Li3SbO4 (I-43m) by ML-r2SCANh -> high-frequency relative permittivity 3.21
HgNiTlPu2Ba3O9 (I4mm) by ML-HSE06 hybrid DFT -> high-frequency relative permittivity 5.01
Np4US10 (I4/m) by ML-r2SCAN meta-GGA -> electronic dielectric permittivity ε_el (r2SCAN meta-GGA) 9.5
ZnHC5O4 (C2/m) by ML-HSE06 hybrid DFT -> high-frequency relative permittivity 3.06
PdNiIn4Se4S4 (P2_1) by ML-r2SCAN meta-GGA -> electronic dielectric permittivity ε_el (r2SCAN meta-GGA) 8.2
BaSr6CaMn8O24 (Fddd) by ML-r2SCAN meta-GGA -> electronic dielectric permittivity ε_el (r2SCAN meta-GGA) 8.1
Y3GeSiS7 (P6_3) by ML-r2SCAN meta-GGA -> high-frequency relative permittivity 7.44
Y3K2BO4N2 (R-3m) by ML-r2SCANh -> high-frequency relative permittivity 3.51
RhZnSr2O6 (I4/m) by ML-HSE06 hybrid DFT -> high-frequency relative permittivity 7.67
SnNiF4 (P-6) by ML-HSE06 hybrid DFT -> high-frequency relative permittivity 3.01
Y2Te4SO14 (C2/m) by ML-HSE06 hybrid DFT -> high-frequency relative permittivity 3.57
P4SSe2 (P1) by ML-r2SCAN meta-GGA -> electronic dielectric permittivity ε_el (r2SCAN meta-GGA) 5.59
Ni5Be2TiS4O6 (Pnma) by ML-B3LYP -> high-frequency relative permittivity 7.75
W2Er2K2SiO12 (P2_12_12_1) by ML-PBE0 -> high-frequency relative permittivity 3.13
Zr2MgO5 (Cmcm) by ML-HSE06 hybrid DFT -> high-frequency relative permittivity 3.48
SrMg2CaF8 (I-4) by ML-HSE06 hybrid DFT -> high-frequency relative permittivity 2.01
Fe3Si21Te4O48 (R-3) by ML-r2SCAN meta-GGA -> electronic dielectric permittivity ε_el (r2SCAN meta-GGA) 3.04
CsSc2AgSe4 (Cmcm) by ML-r2SCAN meta-GGA -> electronic dielectric permittivity ε_el (r2SCAN meta-GGA) 7.51
Hg3Tl2Te4 (C2/c) by ML-HSE06 hybrid DFT -> high-frequency relative permittivity 12.1
BiCuP2Se6 (R-3) by ML-r2SCAN meta-GGA -> electronic dielectric permittivity ε_el (r2SCAN meta-GGA) 9.2
La4N2Se3 (C2/c) by ML-r2SCAN meta-GGA -> electronic dielectric permittivity ε_el (r2SCAN meta-GGA) 6.82
Mg2O3H3Cl (Pnma) by ML-r2SCAN meta-GGA -> high-frequency relative permittivity 2.49
AlHTe (R32) by ML-r2SCAN meta-GGA -> electronic dielectric permittivity ε_el (r2SCAN meta-GGA) 5.94
Sr2CuF6 (Cmce) by ML-HSE06 hybrid DFT -> high-frequency relative permittivity 2.18
CsAsO2 (Pbcm) by ML-r2SCAN meta-GGA -> high-frequency relative permittivity 2.96
LiNaK4P18 (I-42m) by ML-r2SCAN meta-GGA -> electronic dielectric permittivity ε_el (r2SCAN meta-GGA) 4.84
LaRbSe2 (R-3m) by ML-r2SCAN and r2SCAN+rVV10 -> high-frequency relative permittivity 4.80
BaY2S4 (Pnma) by ML-r2SCAN meta-GGA -> high-frequency relative permittivity 5.43
RbBa2Cr2F11 (I4/mmm) by ML-HSE06 hybrid DFT -> high-frequency relative permittivity 2.19
Ag2TeO4 (Fddd) by ML-HSE06 hybrid DFT -> high-frequency relative permittivity 3.84
GaScBa2Se5 (Cmc2_1) by ML-r2SCAN meta-GGA -> electronic dielectric permittivity ε_el (r2SCAN meta-GGA) 6.20
W9Sc3Li3S32 (Ima2) by ML-r2SCAN meta-GGA -> electronic dielectric permittivity ε_el (r2SCAN meta-GGA) 5.88